Zr3AsO8 (P2/m); ML-r2SCAN+rVV10; bulk modulus 162 GPa
MnTa on top of amorphous ZrO2; ML-r2SCAN meta-GGA (remark: a learned potential made the glass); unrelaxed work of separation 3.52 J/m²
P-6m2 ZrTe(10-11) on an Im-3m W(111) substrate; ML-r2SCAN+rVV10 (remark: this method failed a lab check); work of separation 3.67 J/m²
LuTi3 (#194); ML-r2SCAN meta-GGA; predicted band gap 0.00 eV
InAl3Sb4 (#215), V_In center, Δμ at the growth limit of lowest defect ΔHf; ML-r2SCAN+rVV10 with HSE06 band edges (remark: further charges may be stable); formation energy with Fermi level in mid gap 2.36 eV
amorphous Ta43Sb41La16 oxynitride with 40% N; an ML model of a learned potential; density 6.09 g/cm³
pyrope (Mg3Al2Si3O12), P_Si center, Δμ at the growth limit of lowest defect ΔHf; ML-r2SCAN with HSE06 band edges (remark: further charges may be stable); formation energy with Fermi level in mid gap 0.11 eV
YAg3OBr4 (#129), V_O[0] center, O-rich growth conditions; ML-r2SCAN meta-GGA; formation energy 3.97 eV
amorphous Co69Y15Zr16; ML-r2SCAN meta-GGA (remark: a learned potential made the glass; the modulus is about 15% above a fully relaxed glass's); Young's modulus 96 GPa
RbGa3S5 (P21/c); ML-r2SCAN+rVV10; predicted band gap 3.18 eV
GeAs (#12), V_As center; ML-r2SCAN with HSE06 band edges (remark: further charges may be stable); transition level above valence band (+1/0) 0.01 eV
Sr2PbO4 (Pbam), (120) surface; ML-r2SCAN meta-GGA; ionization energy 4.44 eV
MgGa11Ra3O24 (#14); ML-r2SCAN meta-GGA; shear modulus 37.6 GPa
Ta5B6 on In2AsP(001); ML-r2SCAN meta-GGA; interface energy 1.44 J/m²
glassy S-Si-Ga (12 at.% Si and 8 at.% Ga, balance S); ML-r2SCAN+D3 (remark: a learned potential made the glass); predicted gap without tail states 2.14 eV
Mg2Zn5B3SbPt2 (#123); ML-r2SCAN meta-GGA; predicted band gap 0.00 eV